Surrogate-model predictions

We ran estimated r2SCAN+rVV10 on TiO2(101) (I4_1/amd) with an YSi(010) overlayer (remark: this method failed a lab check: work of separation) and found that its work of separation is 1.71 J/m².
We ran estimated r2SCAN+rVV10 on cubic CdSe(100) with a CuAl(001) overlayer (remark: this method failed a lab check: work of separation) and found that its work of separation is 1.21 J/m².
We ran estimated r2SCAN+rVV10 on Sc(0001) on a rock salt-type NaF(110) substrate (remark: this method failed a lab check: a work of adhesion's change between two substrates) and found that its work of separation is 0.99 J/m².
When AgCoO2(0001) with a ZnGeO3(0001) overlayer is calculated with estimated r2SCAN+rVV10, the work of separation is 1.25 J/m².
We ran estimated r2SCAN+rVV10 on RuAs2(101) with an Ag3Sn(001) overlayer (remark: this method failed a lab check: work of separation) and found that its work of separation is 1.78 J/m².
When P6/mmm ZrB2(11-20) on Pm-3m BaMoO3(100) is calculated with estimated r2SCAN+rVV10, the work of separation is 2.84 J/m².
When LaS(100) with a CoSi2(110) overlayer is calculated with estimated r2SCAN+rVV10, the work of separation is 1.92 J/m².
When AgLaOS(102) with a Co2Al9(001) overlayer is calculated with estimated r2SCAN+rVV10 (remark: this method failed a lab check: work of separation), the work of separation is 1.57 J/m².
When Co(0001) on a FeB-type TiSi(210) substrate is calculated with estimated r2SCAN+rVV10 (remark: this method has passed no lab check, and failed one on pairs that react), the work of separation is 3.77 J/m².
We ran estimated r2SCAN+rVV10 on Im-3m Mo(110) on P-3m1 TiS2(0001) (remark: this method failed a lab check: work of separation) and found that its work of separation is 2.38 J/m².
When CsF(110) with a TiAl3(101) overlayer is calculated with estimated r2SCAN+rVV10 (remark: this method failed a lab check: work of separation), the work of separation is 1.03 J/m².
We ran estimated r2SCAN+rVV10 on NiAs(10-11) with a TbZn(110) overlayer and found that its work of separation is 2.92 J/m².
When F-43m CdTe(110) on P63/mmc BaAgSb(10-12) is calculated with estimated r2SCAN+rVV10, the work of separation is 0.87 J/m².
We ran estimated r2SCAN+rVV10 on CdO(100) with a ZrSi(111) overlayer (remark: this method failed a lab check: work of separation) and found that its work of separation is 1.84 J/m².
We ran estimated r2SCAN+rVV10 on Pa-3 PdSb2(111) on P-6m2 LiPd(0001) and found that its work of separation is 2.05 J/m².
We ran estimated r2SCAN+rVV10 on TiSi2(021) (Cmcm) with a ScGe(001) overlayer and found that its work of separation is 2.07 J/m².